Calculated results with some random noise added

crystal & space group & system & functional & energy lowering upon pairing, Sc_Ga(0) + H_i(-1) → Sc_Ga–H_i(-1) [eV] \\
\hline
wurtzite GaN & P63mc & Sc substituting for Ga paired with a H interstitial & approximate HSE06 & 0.74 \\